ML-r2SCAN with HSE06 band edges gives TiP on BeTe(001) (remark: this method failed a lab check) a φ_Bn of 1.79 eV.
ML-r2SCAN with HSE06 band edges gives 4H-SiC(0001) contacted by ErGa3 (remark: this method failed a lab check; 4f levels left out) a φ_Bn of 1.26 eV.